Predictions of a model fitted to DFT for possibly hypothetical materials.

[ML-r2SCAN] La2HfIr3 (Cmmm): interband ε2 averaged over 800–2500 nm = 36